Rough figures, taken from calculations and perturbed at random.

For the phosphorus-phosphorus pair (PIn–PIn) in indium(III) phosphide (InP), we find the approximate HSE binding energy (positive if they attract) (between neutral defects) to be about 1.05 eV.
At the approximate HSE level, the binding energy (positive if they attract) (between neutral defects) for the magnesium-indium pair (MgHf–InHf) in monoclinic hafnia (remark: the host may rearrange around In_Hf–Mg_Hf(0)) is 1.0 eV.
With approximate r2SCAN+rVV10, the work of separation for tetragonal HgCdTe2(100) [zincblende (110)]/tetragonal ZnP2(001) is about 0.6 J/m².
The segregation energy (from the interior of Si0.5Ge0.5) that approximate HSE assigns to S substituting for Ge or Si at the interface between Si0.5Ge0.5 and the Ge(001) substrate (1.55×10¹⁴ per cm²) (remark: the alloy is an ordered stand-in) is 0.07 eV.
Question: For In dissolved in Co at 800 K, what is the segregation energy at the deepest site in approximate r²SCAN? Answer: -1.47 eV.
What does approximate r²SCAN give for the free energy of segregation to grain boundaries of W-doped hcp-Co at 400 K? 0.2 eV.
For a system consisting of the Sc3Mo/a-SiO2 interface (remark: a learned potential made the glass), the approximate r²SCAN unrelaxed work of separation is about 4.1 J/m².
Question: For the scandium-scandium pair (ScHf–ScHf) in baddeleyite-type hafnia, what is the binding energy (positive if they attract) (between neutral defects) in approximate HSE? Answer: about 1.17 eV.
For H dissolved in Ru at 850 K, the free energy of segregation to grain boundaries at the approximate r²SCAN level of theory is about -0.5 eV.
Method: approximate r²SCAN; property: segregation energy (from the interior of Ge); structure: Ge on (001)-oriented Si0.25Ge0.75 with Pb occupying Ge or Si lattice sites at the interface (1.59×10¹⁴ per cm²) (remark: the alloy is an ordered stand-in); value: 0.03 eV.
Q: What is the approximate r2SCAN+rVV10 with HSE06 band edges hole barrier from the lower sheet into the upper for monolayer SnSe2 stacked on monolayer TeO2 (remark: this method failed a lab check: barrier for holes)? A: about 0.3 eV.
For monolayer PtTe2 stacked on monolayer GaS, we find the approximate r2SCAN+rVV10 with HSE06 band edges electron barrier from the lower sheet into the upper to be about -0.5 eV.
This section concerns Mn migration by the vacancy mechanism in Rh (Fm-3m, fcc, on Rh's site, paired with a vacancy of Rh), whose vacancy formation energy in approximate r²SCAN is 1.54 eV.
Q: What is the approximate HSE segregation energy (from the interior of Si) for interstitial sodium at the interface of silicon grown on (001)-oriented Si0.75Ge0.25 (1.66×10¹⁴ per cm²) (remark: the alloy is an ordered stand-in)? A: -0.2 eV.
The transition level above valence band (0/-2) obtained with approximate HSE for Mg on Ti's site next to Mg on Ti's site in tetragonal SrTiO3 (I4/mcm) (remark: sensitive to the host's soft mode; the perfect host can distort, which the reference lacks; the host may rearrange around Mg_Ti–Mg_Ti(0); the host may rearrange around Mg_Ti–Mg_Ti(-2)) is 0.49 eV.
The approximate r2SCAN+rVV10 number for the work of separation of cubic ZnGa2O4(100)/hexagonal CuAlO2(10-10) is about 0.9 J/m².
Note on O dissolved in Mo at 900 K: segregation energy at the deepest site with approximate r²SCAN is about -2.62 eV.
